Crystal; Method; Remark; Electron barrier height [eV]
ZrOs on AlSb(001); ML-r2SCAN with HSE06 band edges; this method failed a lab check; 0.94
Ca2In on ZnO(0001); ML-r2SCAN with HSE06 band edges; this method failed a lab check; -0.19
AuCu/Si(001) interface, with interfacial C; ML-r2SCAN with HSE06 band edges; this method failed a lab check; 0.62
WRh3/diamond(001) interface; ML-r2SCAN with HSE06 band edges; this method failed a lab check; 4.39